Estimated by a model fitted to DFT

C in place of one O atom paired with a K atom at an interstitial site in sinoite (Si2N2O) was studied in estimated HSE06, where its binding energy of the complex formed via C_O(-1) + K_i(+1) → C_O–K_i(0) equals 1.35 eV. B at a site normally held by Ga and Y at a site normally held by Ga side by side in cubic GaAs was studied in ML-predicted HSE06, where its complex binding energy, B_Ga(0) + Y_Ga(0) → B_Ga–Y_Ga(0) equals 0.18 eV. Na at a Si site paired with a Zr_Si substitution in α-quartz SiO2 was studied in ML-predicted HSE06, where its binding energy (positive if they attract) (between neutral defects) equals 1.18 eV. Mo in place of one Ga atom paired with a Cu interstitial in zinc-blende GaP (F-43m) was studied in ML-predicted HSE06, where its neutral-state association energy equals 1.22 eV. Within ML-predicted HSE06, the Ag_Si-In_Si complex in diamond cubic Si (Fd-3m) is found to have a binding energy of the neutral pair of 1.4 eV. The first-neighbour pair formed by the Se-on-Si substitution and Mg occupying one Si site in 4H-SiC (P63mc) was studied in ML-predicted HSE06, where its charge-conserving binding energy for Mg_Si(-2) + Se_Si(+2) → Mg_Si–Se_Si(0) equals 2 eV. A complex of beryllium on the hafnium site and substitutional magnesium on the hafnium sublattice in m-HfO2 was studied in ML-predicted HSE06, where its stabilization energy of the pair in Be_Hf(0) + Mg_Hf(0) → Be_Hf–Mg_Hf(0) equals 1.46 eV. Within ML-predicted HSE06, the first-neighbour pair formed by substitutional Al on the C site and Cr occupying one C site in diamond is found to have a stabilization energy of the pair in Al_C(0) + Cr_C(+2) → Al_C–Cr_C(+2) of 2.11 eV. Within ML-HSE06, a copper atom occupying a gallium site next to a molybdenum atom occupying a gallium site in β-Ga2O3 is found to have a binding energy of the pair in charge state +1 of 1.25 eV. Within estimated HSE06, a complex of Ca at an Al site and a Mn atom at an interstitial site in wurtzite AlN (P63mc) is found to have a binding energy (positive if they attract) (Ca_Al(-1) + Mn_i(0) → Ca_Al–Mn_i(-1)) of 0.37 eV. A complex of a lithium atom occupying an aluminum site and tungsten replacing an aluminum atom in α-Al2O3 was studied in ML-predicted HSE06, where its binding energy (positive if they attract) (Li_Al(-1) + W_Al(+3) → Li_Al–W_Al(+2)) equals 1.73 eV. The nearest-neighbour configuration of Sb substituting for Zn and Ag on the Zn sublattice in zinc-blende ZnS was studied in estimated HSE06, where its complex binding energy for total charge -1 equals 0.17 eV. Within estimated HSE06, indium in place of one strontium atom paired with a vacant oxygen site in tetragonal SrTiO3 is found to have a binding energy (positive if they attract) (between neutral defects) of 0.07 eV. Within surrogate HSE06, Na substituting for Zr next to Sr at a Zr site in monoclinic ZrO2 is found to have a binding energy (positive if they attract) (between neutral defects) of 1.85 eV. Ag replacing an In atom paired with a Na_i interstitial in cubic In2O3 was studied in estimated HSE06, where its charge-neutral pair binding energy equals 2.16 eV. Hf on Zr's site next to Sc on Hf's site in Hf0.5Zr0.5O2 in hafnia's polar orthorhombic form, with Hf and Zr in alternate (001) planes was studied in ML-predicted HSE06, where its fixed-charge binding energy for Hf_Zr(0) + Sc_Hf(0) → Hf_Zr–Sc_Hf(0) equals 0.04 eV.